## PbF2(111) [Fm-3m]/Cs2PtC2(10-10) [P-3m1]
ML-r2SCAN+rVV10 with HSE06 band edges results
valence band offset Ev(PbF2) − Ev(Cs2PtC2): -4.7 eV

## SnO2(100) [P4_2/mnm]/La2TiO5(001) [Pnma]
ML-r2SCAN+rVV10 with HSE06 band edges results
valence band offset Ev(SnO2) − Ev(La2TiO5): -0.8 eV

## R-3c LaAlO3(11-20) on Pnma SrGd2O4(100)
ML-r2SCAN+rVV10 with HSE06 band edges results
remark: 4f levels left out
valence band offset Ev(LaAlO3) − Ev(SrGd2O4): -0.8 eV

## P3121 BaZnO2(01-12) on R-3c LaAlO3(11-20)
ML-r2SCAN+rVV10 with HSE06 band edges results
valence band offset Ev(BaZnO2) − Ev(LaAlO3): 0.3 eV

## ScPdSb(110) [F-43m]/BaZnOS(110) [Cmcm]
ML-r2SCAN+rVV10 with HSE06 band edges results
valence band offset Ev(ScPdSb) − Ev(BaZnOS): 1.9 eV

## Fm-3m NaF(100) on R-3m B6As(10-11)
ML-r2SCAN+rVV10 with HSE06 band edges results
valence band offset Ev(NaF) − Ev(B6As): -1.5 eV

## InN(0001)A [P6_3mc]/CuRhO2(01-12) [R-3m]
ML-r2SCAN+rVV10 with HSE06 band edges results
valence band offset Ev(InN) − Ev(CuRhO2): -0.1 eV

## P63/m Ca5P3O12F(10-11) on P63/mmc WSe2(0001)
ML-r2SCAN+rVV10 with HSE06 band edges results
valence band offset Ev(Ca5P3O12F) − Ev(WSe2): -2.2 eV

## Fm-3m KH(110) on Pm-3m BaSnO3(100), fit 3
ML-r2SCAN+rVV10 with HSE06 band edges results
valence band offset Ev(KH) − Ev(BaSnO3): 0.5 eV

## CaSc2O4(100) [Pnma]/Si2CN4(100) [Aea2]
ML-r2SCAN+rVV10 with HSE06 band edges results
valence band offset Ev(CaSc2O4) − Ev(Si2CN4): -0.1 eV

## Lu2Si2O7(110) [C2/m]/InP(110) [F-43m]
ML-r2SCAN+rVV10 with HSE06 band edges results
valence band offset Ev(Lu2Si2O7) − Ev(InP): -2.9 eV

## I41/amd TiO2(101) on Fd-3m Ge(110)
ML-r2SCAN+rVV10 with HSE06 band edges results
valence band offset Ev(TiO2) − Ev(Ge): -3.3 eV

## P42/mnm MgF2(100) on P63/mmc WS2(0001), fit 2
ML-r2SCAN+rVV10 with HSE06 band edges results
valence band offset Ev(MgF2) − Ev(WS2): -5.9 eV

## GdTaO4(11-1) [P2/c]/TaON(100) [P2_1/c]
ML-r2SCAN+rVV10 with HSE06 band edges results
remark: 4f levels left out
valence band offset Ev(GdTaO4) − Ev(TaON): -1.3 eV

## Ge(110) [Fd-3m]/Ba2SnO4(001) [I4/mmm], lattice match 2
ML-r2SCAN+rVV10 with HSE06 band edges results
valence band offset Ev(Ge) − Ev(Ba2SnO4): 3.1 eV

## Pa-3 MgTe2(100) on Fdd2 PdF4(010)
ML-r2SCAN+rVV10 with HSE06 band edges results
valence band offset Ev(MgTe2) − Ev(PdF4): 1.9 eV

## CuAlSe2(110) [I-42d]/Zr3GeO8(001) [I-42m]
ML-r2SCAN+rVV10 with HSE06 band edges results
valence band offset Ev(CuAlSe2) − Ev(Zr3GeO8): 3.4 eV

## CuGaS2(110) [I-42d]/AlGaN2(100) [Pmc2_1] [wurtzite (11-20)]
ML-r2SCAN+rVV10 with HSE06 band edges results
valence band offset Ev(CuGaS2) − Ev(AlGaN2): 1.3 eV

## Pm-3m KMgF3(100) on Fd-3m Si(111), fit 3
ML-r2SCAN+rVV10 with HSE06 band edges results
valence band offset Ev(KMgF3) − Ev(Si): -5.3 eV

## MnTe(10-10) [P6_3/mmc]/BaZrN2(001) [P4/nmm]
ML-r2SCAN+rVV10 with HSE06 band edges results
valence band offset Ev(MnTe) − Ev(BaZrN2): -0.7 eV

## SiO2(001) [P4_12_12]/CuInS2(101) [I-42d]
ML-r2SCAN+rVV10 with HSE06 band edges results
valence band offset Ev(SiO2) − Ev(CuInS2): -3.5 eV

## YN(100) [Fm-3m]/InGaZnO4(11-20) [R3m]
ML-r2SCAN+rVV10 with HSE06 band edges results
valence band offset Ev(YN) − Ev(InGaZnO4): 2.0 eV

## CaS(100) [Fm-3m]/Na2Te(110) [Fm-3m]
ML-r2SCAN+rVV10 with HSE06 band edges results
valence band offset Ev(CaS) − Ev(Na2Te): -0.6 eV

## HfS2(0001) [P-3m1]/InNbO4(010) [P2/c]
ML-r2SCAN+rVV10 with HSE06 band edges results
valence band offset Ev(HfS2) − Ev(InNbO4): 0.8 eV